Surrogate-model predictions

Within estimated HSE06, silicon-site zinc next to silicon-site carbon in β-Si3N4 (remark: shallow levels aren't counted) is found to have a transition level above valence band (+1/0) of 0.22 eV. Aluminum-site rhenium next to aluminum-site hafnium in theta-Al2O3 in C2/m was studied in ML-HSE06 (remark: shallow levels aren't counted), where its transition level above valence band (+3/+2) equals 1.73 eV. Within estimated HSE06, silicon-site lithium next to silicon-site gallium in low quartz (SiO2) (remark: shallow levels aren't counted) is found to have a transition level above valence band (-3/-4) of 5.36 eV. Zirconium-site sodium next to zirconium-site calcium in baddeleyite (ZrO2) was studied in ML-HSE06 (remark: shallow levels aren't counted), where its transition level above valence band (+1/-1) equals 0.74 eV. Gallium-site silicon next to gallium-site iron in monoclinic Ga2O3 was studied in surrogate HSE06 (remark: shallow levels aren't counted), where its transition level above valence band (+2/+1) equals 0.39 eV. Within ML-HSE06, sodium at an interstitial site next to hafnium-site rhenium in monoclinic HfO2 (remark: shallow levels aren't counted) is found to have a transition level above valence band (0/-1) of 4.62 eV. Ag on In's site next to La on In's site in zinc-blende InP in F-43m was studied in ML-HSE06 (remark: shallow levels aren't counted), where its transition level above valence band (0/-1) equals 0.29 eV. Within surrogate HSE06, gallium-site niobium next to gallium-site silver in GaN (remark: shallow levels aren't counted) is found to have a transition level above valence band (+1/0) of 0.8 eV. Within surrogate HSE06, Si on B's site next to W on B's site in BN in F-43m (remark: shallow levels aren't counted) is found to have a transition level above valence band (+2/+1) of 3.5 eV. Within ML-estimated HSE06, zinc-site magnesium next to gallium-site calcium in InGaZnO4 in P2/m (alloy with ordered site occupancy) (remark: shallow levels aren't counted) is found to have a transition level above valence band (0/-1) of 0.53 eV. Al on Si's site next to interstitial Na in Si2N2O in Cmc21 was studied in ML-estimated HSE06 (remark: shallow levels aren't counted), where its transition level above valence band (0/-2) equals 5.96 eV. Within ML-HSE06, cobalt at an interstitial site next to oxygen-site carbon in MgO (remark: shallow levels aren't counted) is found to have a transition level above valence band (+1/0) of 3.41 eV. Within ML-predicted HSE06, Ga on As's site next to a vacancy of B in cubic BAs in F-43m (remark: shallow levels aren't counted) is found to have a transition level above valence band (+1/0) of 0.27 eV. Within surrogate HSE06, carbon-site fluorine next to carbon-site fluorine in 4H-SiC (remark: shallow levels aren't counted) is found to have a transition level above valence band (+4/+2) of 0.7 eV. Within surrogate HSE06, Sb on Be's site next to interstitial K in wurtzite BeO in P63mc (remark: shallow levels aren't counted) is found to have a transition level above valence band (-2/-4) of 9.54 eV. Sodium at an interstitial site next to fluorine at an interstitial site in bixbyite In2O3 in Ia-3 was studied in ML-HSE06 (remark: shallow levels aren't counted), where its transition level above valence band (+1/0) equals 0.59 eV.